Machine-learning estimates, not calculations

Crystal	Method	Remark	Work of separation [J/m²]
orthorhombic IrGe(011) on a hexagonal WC(11-20) substrate	ML-estimated r²SCAN+rVV10	-	3.5
hexagonal NbN(10-11) on a tetragonal TiSb2(110) substrate	ML-estimated r²SCAN+rVV10	-	2.55
cubic ScAl3(110) on a cubic Pd3Sn(100) substrate	ML-estimated r²SCAN+rVV10	-	3.85
hexagonal ScB2(10-11) on a hexagonal SrCuAs(10-10) substrate	ML-estimated r²SCAN+rVV10	this method failed a lab check: work of separation	1.51
P63/mmc CuS(0001) on Fm-3m Au(110)	ML-estimated r²SCAN+rVV10	-	1.59
Pmmn TaNi3(100) on Cmcm SrSn(010)	ML-estimated r²SCAN+rVV10	-	1.94
P3121 IrGe4(0001) on Pbcm TlF(001)	ML-estimated r²SCAN+rVV10	this method failed a lab check: work of separation	0.65
hexagonal Sm(0001) on a tetragonal CuGaS2(101) substrate	ML-estimated r²SCAN+rVV10	this method failed a lab check: work of separation	2.54
Pm-3m LaCd(100) on P-6m2 MoP(10-11)	ML-estimated r²SCAN+rVV10	-	2.93
tetragonal Ta2Ni(110) on a rhombohedral Y6WO12(11-20) substrate	ML-estimated r²SCAN+rVV10	this method failed a lab check: work of separation	2.27
tetragonal ZrSiS(001) on a half-Heusler LiAlSi(110) substrate	ML-estimated r²SCAN+rVV10	this method failed a lab check: work of separation	0.49
cubic InP(110) on a monoclinic InTaO4(110) substrate	ML-estimated r²SCAN+rVV10	-	0.8